Neural-network predictions for known or invented materials

Task: estimate the ML-r2SCAN result for VMnIrAl [I-4m2, tetragonal].
Answer: 33 component of the elastic stiffness tensor in Voigt notation 260 GPa

Task: estimate the ML-r2SCAN+rVV10 result for Cmcm CaAg(010) on Fd-3m La2Zr2O7(110).
Answer: shortest interatomic distance across the interface 2.25 Å

Q: What does ML-r2SCAN+rVV10 give for Al3Ag8RhCl24 [R3m]?
A: The cohesive energy per atom is 3.08 eV per atom.

Q: What does ML-r2SCAN give for Ba2Au4In3Sb [P-4m2, tetragonal]?
A: The imaginary part of the dielectric constant due to interband transitions at 0.5 eV is 71.

Task: estimate the ML-r2SCAN result for YMnCoC2 [I-4m2, tetragonal].
Answer: hydrostatic bulk modulus 157 GPa

Task: estimate the ML-r2SCAN+rVV10 result for Mn4Cu3AgPt2 [Cmc21].
Answer: magnitude of the spin polarisation P at the Fermi energy 0.7 %

Task: estimate the ML-r2SCAN+U result for ScIrF6 [R-3, rhombohedral].
Answer: m_e* in the ab plane 3.0 m₀

Task: estimate the ML-r2SCAN+rVV10 result for VSe4I [C2/c, monoclinic].
Answer: cohesive energy per atom 3.32 eV per atom

Q: What does ML-r2SCAN give for SrSeO4 [P21/c, monoclinic] (T = 300 K)?
A: The heat-capacity-weighted phonon–phonon linewidth in per cent of frequency is 3.75.

Task: estimate the ML-r2SCAN result for Ca4AgAuO6 [Cmcm, orthorhombic].
Answer: predicted smallest direct band-gap energy E_g,dir 2.12 eV

Q: What does ML-HSE06 with spin–orbit coupling give for the InP0.6875Sb0.3125/In0.3125Al0.6875As0.5Sb0.5 interface grown on GaSb(001)?
A: The predicted band gap of InP0.6875Sb0.3125 is 0.490 eV.

Task: estimate the ML-r2SCAN with spin–orbit coupling result for H12BrN8ClO12 [P21212, orthorhombic].
Answer: r2SCAN+SOC band gap 3.77 eV

Q: What does ML-PBEsol give for CaTi2 [I41/a, tetragonal]?
A: The modulus of elasticity is 53 GPa.

Task: estimate the ML-r2SCAN+rVV10 result for Ca3InAs3 [Pnma, orthorhombic].
Answer: highest zone-center longitudinal optical phonon frequency 256 cm^-1

Task: estimate the ML-r2SCAN result for LiAg6Cd [C2/m].
Answer: imaginary part of the dielectric function at 633 nm 1.8

Q: What does ML-r2SCAN give for Hf2Fe2NiIrPt2 [P-4m2]?
A: The product of bulk resistivity and mean free path (ρ_0λ) along the optimal axis is 13.0 ×10⁻¹⁶ Ω m².